# Learned estimates of DFT results for possibly hypothetical materials (not first-principles results)

Within ML-HSE06 on a learned potential's paths, Rb vacancy (V_Rb) diffusion in cubic RbHgF3 [#221] (ion charge: 1, path: the easiest) is found to have a migration barrier of 0.88 eV.

a film of cubic Pt(111) on trigonal BaMg2Bi2(0001) was studied in ML-r²SCAN+rVV10 with HSE06 band edges (remark: this method failed a lab check), where its electron Schottky barrier equals 0.42 eV.

the β-Ga2O3(001)/VNi2 interface was studied in ML-r²SCAN, where its interface energy equals 1.33 J m-2.

K0.5Ag0.5NbO3/Ba0.5Ca0.5Hf0.75Ti0.25O3 on Sr0.5Pb0.5SnO3(001) was studied in an ML model of a dielectric-dependent hybrid + SOC (remark: this method failed a lab check), where its CBO (Ba0.5Ca0.5Hf0.75Ti0.25O3 relative to K0.5Ag0.5NbO3) equals 1.33 eV.